Calculated results with some random noise added

β-Ga2O3, vacancy on the Ga sublattice directly beside Al at a site normally held by Ga by approximate HSE06 (remark: Al_Ga–v_Ga can rearrange into a lower defect; v_Ga can rearrange into a lower defect) => binding energy associated with Al_Ga(0) + v_Ga(0) → Al_Ga–v_Ga(0) 0.07 eV
wurtzite AlN (space group P63mc), single Be atom replacing Al in the first coordination shell of the C_N substitutional defect by approximate HSE06 => -1/-2 charge-state transition energy above the VBM 2.24 eV
HfO2 (space group Pca21), mobile interstitial He with charge 0, polar orthorhombic by approximate r2SCAN => energy barrier for diffusion (excluding formation) (along [0 0 1]) 1.67 eV
BN (space group F-43m), interstitial germanium diffusion, zinc-blende, charge 0 by approximate r2SCAN => energy barrier for diffusion (excluding formation) (in all three dimensions) 5.67 eV